Predictions of a model fitted to DFT for known or invented materials (not first-principles results):

Calculations on CaSO4 (100) deposited on orthorhombic TiO2 (011) with ML-r2SCAN+rVV10 yield a minimum interfacial distance of 2.13 Å.
With ML-r2SCAN meta-GGA, we obtain for Th6As3Ir3O11 in P-3m1 a magnitude of the spin polarization at the Fermi level of 13.4 %.
Calculations on V2Ga12Sn6Sb in I-42d with ML-r2SCAN+rVV10 yield an ε2^inter(1.25 eV) of 52.4.
With ML-r2SCAN meta-GGA, we obtain for TaAl3Ga2Ru3Rh3 in F-43m an electronic density of states N(EF) with SO coupling of 0.248 per eV per atom.